compound; symmetry; system; method; remark; transition level below conduction band (+1/0) [eV]
Cu4PtO5; P42/m, no. 84; point defect N_{O}; ML-r2SCAN with HSE06 band edges; further charges may be stable; 2.02
CsInSb4; C2/c, no. 15; point defect Te_{Sb}; ML-DD-RSH-CAM; further charges may be stable; 0.22
ErBi2O4F; P4/mmm; F on O's site; ML-r2SCAN with HSE06 band edges; "further charges may be stable; 4f levels left out"; 0.00
SnAl4Se7; Pmn21; Al on Sn's site; ML-DD-RSH-CAM; further charges may be stable; 1.70
Cd3BeS4; P-43m, no. 215; point defect Mg_{Be}; ML-r2SCAN with HSE06 band edges; further charges may be stable; 2.77
Sr2CrN3; P-1; S on N's site; ML-r2SCAN with HSE06 band edges; further charges may be stable; 1.05
Ac2O3; Ia-3; O vacancy; ML-DD-RSH-CAM; further charges may be stable; 0.84
InGaSe3; Cmc21; Ga on In's site; ML-r2SCAN+rVV10 with HSE06 band edges; further charges may be stable; 1.76
wurtzite MnSe; -; point defect Br_{Se}; ML-HSE06; further charges may be stable; 0.43
HfCO4; P21, no. 4; point defect Vac_{O}; ML-r2SCAN with HSE06 band edges; further charges may be stable; 3.40
Ag2InAlO4; P-3m1, no. 164; point defect Mg_{Al}; ML-HSE06; further charges may be stable; 2.03
ordered InAs0.5P0.5; R3m, no. 160; point defect Se_{As}; ML-r2SCAN+rVV10 with HSE06 band edges; further charges may be stable; 0.00
BaMg2S3; P-3m1, no. 164; point defect S_{i}; ML-HSE06; further charges may be stable; 2.54
Cd2BeO3; Imm2, no. 44; point defect Al_{Be}; ML-HSE06; further charges may be stable; 0.00
TlPt2Se3; P-3m1, no. 164; point defect Cl_{Se}; ML-DD-RSH-CAM; further charges may be stable; 0.44
CsK2Sb; Fm-3m, no. 225; point defect O_{Sb}; ML-r2SCAN+rVV10 with HSE06 band edges; further charges may be stable; 0.81
InGaTiO5; P21/c, no. 14; point defect Ti_{Ga}; ML-r2SCAN with HSE06 band edges; further charges may be stable; 0.62
GdGaGe2O7; P21/c, no. 14; point defect Br_{O}; ML-HSE06; further charges may be stable; 0.84
CaTiTeO6; P312, no. 149; point defect Nb_{Ti}; ML-r2SCAN with HSE06 band edges; further charges may be stable; 0.72
BF3; R-3c, no. 167; point defect B_{i}; ML-r2SCAN with HSE06 band edges; further charges may be stable; 3.71
Y2ZrUSe4S4; Cm; F on S's site; ML-HSE06; further charges may be stable; 0.66
Cu2CdTiSe2S2; C2, no. 5; point defect In_{Cd}; ML-HSE06; further charges may be stable; 0.40
Bi3Al5O12; Ia-3d, no. 230; point defect Sn_{Bi}; ML-HSE06; further charges may be stable; 2.30
BaZnGaCu2Se3O2; P21/c, no. 14; point defect Al_{Zn}; ML-HSE06; further charges may be stable; 0.09
MgCO3; R-3c, no. 167; point defect At_{O}; ML-DD-RSH-CAM; further charges may be stable; 3.56
K3OsN3; Cmcm, no. 63; point defect Cr_{Os}; ML-HSE06; further charges may be stable; 2.72
V7S8; P3121, no. 152; point defect Cr_{V}; ML-r2SCAN with HSE06 band edges; further charges may be stable; 0.89
CuZnVSe4; Cmcm, no. 63; point defect Zn_{Cu}; ML-r2SCAN with HSE06 band edges; further charges may be stable; 0.67
Yb3CdAs2P6; Pna21; As vacancy; ML-DD-RSH-CAM; further charges may be stable; 0.49
HgCdSeS; R3m, no. 160; point defect K_{Se}; ML-r2SCAN+rVV10 with HSE06 band edges; further charges may be stable; 0.05
Zn2BeO3; Imm2, no. 44; point defect H_{i}; ML-r2SCAN with HSE06 band edges; further charges may be stable; 0.07
ZnSiAsP; Cc, no. 9; point defect Al_{Zn}; ML-HSE06; further charges may be stable; 0.04